# Surrogate-model predictions (not first-principles results)

Crystal  Method  Contact potential [eV]
Nb₃Se₄(101̄0) (P6₃/m) grown on Ti₃InN(100) (Pm3̄m)  ML-r²SCAN+rVV10  0.12